Machine-learning estimates, not calculations

1. CaSc2O4(001) with a Zr9S2(001) overlayer: ML-r2SCAN+rVV10 (remark: this method failed a lab check: work of separation) interfacial work of separation 1.6 J/m^2
2. NaI(110) with a FeSi(100) overlayer: ML-r2SCAN+rVV10 interfacial work of separation 0.7 J/m^2
3. Im-3m Nb(100) on Pm-3m BaSnO3(110): ML-r2SCAN+rVV10 (remark: this method failed a lab check: work of separation) interfacial work of separation 3.3 J/m^2
4. Pnma Ni3B(010) on P21/c HfO2(10-1): ML-r2SCAN+rVV10 (remark: this method failed a lab check: work of separation) interfacial work of separation 1.7 J/m^2
5. CaCl2(100) with an YF3(010) overlayer: ML-r2SCAN+rVV10 interfacial work of separation 0.6 J/m^2
6. Cr3C(010) with an YNi2(111) overlayer: ML-r2SCAN+rVV10 interfacial work of separation 4.1 J/m^2
7. CaIr2P2(0001) with a Zr(10-11) overlayer: ML-r2SCAN+rVV10 (remark: this method failed a lab check: work of separation) interfacial work of separation 3.8 J/m^2
8. Ta2B(211) with a PdHg(101) overlayer: ML-r2SCAN+rVV10 interfacial work of separation 3.1 J/m^2
9. MgPd(110) with a Mn5Ge3(10-10) overlayer: ML-r2SCAN+rVV10 interfacial work of separation 2.3 J/m^2
10. ZnCl2(010) with a BaSnO3(110) overlayer: ML-r2SCAN+rVV10 interfacial work of separation 1.3 J/m^2
11. HgF2(100) with a ZrGe2(010) overlayer: ML-r2SCAN+rVV10 (remark: this method failed a lab check: work of separation) interfacial work of separation 3.9 J/m^2
12. Ni2B(110) with a PrHg(111) overlayer: ML-r2SCAN+rVV10 interfacial work of separation 3.1 J/m^2
13. Cmcm YGe3(010) on F-43m TiCoSb(110): ML-r2SCAN+rVV10 (remark: this method failed a lab check: work of separation) interfacial work of separation 2.6 J/m^2
14. LaBi(100) with a LaSb(100) overlayer: ML-r2SCAN+rVV10 interfacial work of separation 1.3 J/m^2
15. OsAl2(101) with an YIr2(111) overlayer: ML-r2SCAN+rVV10 (remark: this method failed a lab check: work of separation) interfacial work of separation 4.1 J/m^2
16. Na3Sb(0001) with a V5Si3(101) overlayer: ML-r2SCAN+rVV10 (remark: this method failed a lab check: work of separation) interfacial work of separation 1.2 J/m^2